ML estimates for known or invented materials

ML-DFT (r2SCAN) gives crystalline Hf3Ta in contact with a-HfO2 (remark: a learned potential made the glass) an ideal work of separation with unrelaxed surfaces of 4.02 J m-2.
ML-DFT (r2SCAN) gives crystalline Os3Tc in contact with a-Al2O3 (remark: a learned potential made the glass) an ideal work of separation with unrelaxed surfaces of 1.53 J m-2.
ML-DFT (r2SCAN) gives Cd3Sb in contact with a-Al2O3 (remark: a learned potential made the glass) an ideal work of separation with unrelaxed surfaces of 0.57 J m-2.
ML-DFT (r2SCAN) predicts that Al3Sn in contact with a-HfO2 (remark: a learned potential made the glass) has an ideal work of separation with unrelaxed surfaces of 1.76 J m-2.
ML-DFT (r2SCAN) predicts that crystalline NiAlC2 in contact with a-Al2O3 (remark: a learned potential made the glass) has an ideal work of separation with unrelaxed surfaces of 2.06 J m-2.
ML-DFT (r2SCAN) gives BiMg on amorphous HfSiO4 with 4.5 O/nm² between them (remark: a learned potential made the glass) an ideal work of separation with unrelaxed surfaces of 2.12 J m-2.
ML-DFT (r2SCAN) gives crystalline IrTa in contact with a-HfO2 (remark: a learned potential made the glass) an ideal work of separation with unrelaxed surfaces of 3.81 J m-2.
ML-DFT (r2SCAN) gives largely disordered CaMo in contact with a-ZrO2 (remark: a learned potential made the glass) an ideal work of separation with unrelaxed surfaces of 3.84 J m-2.
ML-DFT (r2SCAN) gives crystalline Ta3AlN4 in contact with a-ZrO2 (remark: a learned potential made the glass) an ideal work of separation with unrelaxed surfaces of 2.29 J m-2.
ML-DFT (r2SCAN) gives zirconium monosilicide in contact with a-ZrO2, with 7 O/nm² at the interface (remark: a learned potential made the glass) an ideal work of separation with unrelaxed surfaces of 3.16 J m-2.
ML-DFT (r2SCAN) gives Re3Ru in contact with a-HfO2, with 2 O/nm² at the interface (remark: a learned potential made the glass) an ideal work of separation with unrelaxed surfaces of 2.47 J m-2.
ML-DFT (r2SCAN) gives Hf3Sr in contact with a-SiO2 (remark: a learned potential made the glass) an ideal work of separation with unrelaxed surfaces of 2.60 J m-2.
ML-DFT (r2SCAN) gives Fe3Zn in contact with a-ZrO2, with 2 O/nm² at the interface (remark: a learned potential made the glass) an ideal work of separation with unrelaxed surfaces of 2.20 J m-2.
ML-DFT (r2SCAN) gives crystalline Pd3Zr in contact with a-ZrO2 (remark: a learned potential made the glass) an ideal work of separation with unrelaxed surfaces of 3.08 J m-2.
ML-DFT (r2SCAN) predicts that CaAl in contact with a-ZrO2 (remark: a learned potential made the glass) has an ideal work of separation with unrelaxed surfaces of 2.85 J m-2.
ML-DFT (r2SCAN) gives Y3Be on amorphous ZrO2 (remark: a learned potential made the glass) an ideal work of separation with unrelaxed surfaces of 4.57 J m-2.